Surrogate-model predictions

## B2 TbZn(100)/tetragonal SnO₂(100)
ML-r²SCAN+rVV10 results
remark: this method failed a lab check: work of separation
W_sep: 4.74 J m-2

## rhombohedral Ni₃Se₂(101̄1)/hexagonal CaIn₂P₂(101̄0)
ML-r²SCAN+rVV10 results
remark: this method failed a lab check: work of separation
W_sep: 0.62 J m-2

## hexagonal InGaO₃(112̄0)/tetragonal PrOCl(001)
ML-r²SCAN+rVV10 results
W_sep: 0.63 J m-2

## rhombohedral Ba₃Nb₂O₈(011̄2)/orthorhombic MgB₇(010)
ML-r²SCAN+rVV10 results
W_sep: 1.6 J m-2

## hexagonal TaSi₂(101̄0)/orthorhombic RbO(001)
ML-r²SCAN+rVV10 results
remark: this method failed a lab check: work of separation
W_sep: 0.44 J m-2

## R-3m NaTmS2(10-14) on R3m MoS2(0001)
ML-r²SCAN+rVV10 results
W_sep: 0.34 J m-2

## hexagonal Be(0001)/orthorhombic Ba₂In₂O₅(100)
ML-r²SCAN+rVV10 results
remark: this method failed a lab check: work of separation
W_sep: 2.74 J m-2

## trigonal Ta₂C(101̄0)/D0a Cu₃Al(001)
ML-r²SCAN+rVV10 results
W_sep: 4.34 J m-2

## Fm-3m Au(111) on R-3m NaYS2(0001)
ML-r²SCAN+rVV10 results
remark: this method failed a lab check: work of separation
W_sep: 0.51 J m-2

## 3C-Ag(111)/orthorhombic Y₃TaO₇(110)
ML-r²SCAN+rVV10 results
remark: this method failed a lab check: work of separation
W_sep: 0.88 J m-2

## orthorhombic Mo₂C(010)/orthorhombic GdAlO₃(001)
ML-r²SCAN+rVV10 results
remark: this method failed a lab check: work of separation
W_sep: 2.45 J m-2

## P63/mmc Cd(0001) on P4/nmm LaOF(101)
ML-r²SCAN+rVV10 results
remark: this method failed a lab check: work of separation
W_sep: 0.47 J m-2

## face-centered cubic Al(110)/hcp Er(101̄1)
ML-r²SCAN+rVV10 results
W_sep: 2.67 J m-2

## monoclinic HfTe₃(001)/orthorhombic perovskite YScO₃(001)
ML-r²SCAN+rVV10 results
remark: this method failed a lab check: work of separation
W_sep: 0.57 J m-2

## cubic La(100)/tetragonal SrMoO₄(001)
ML-r²SCAN+rVV10 results
remark: this method failed a lab check: work of separation
W_sep: 2.48 J m-2

## monoclinic Ni₅Ge₃(100)/rhombohedral CuAlO₂(112̄0)
ML-r²SCAN+rVV10 results
remark: this method failed a lab check: work of separation
W_sep: 1.52 J m-2